crystal, symmetry, theory, Im ε_inter at ħω = 3 eV
hafnium zirconium silicide (HfZr3Si4), "Pm, #6", ML-r2SCAN, 13.5
Ca-Mg-In-Hg compound Ca3Mg7In4Hg, "P63/mmc, #194", ML-r2SCAN, 9.4
hafnium platinum antimonide (HfPt6Sb), "C2/m, #12", ML-r2SCAN, 20.0
La4CSb2, "I4/mmm, #139", ML-r2SCAN, 10.7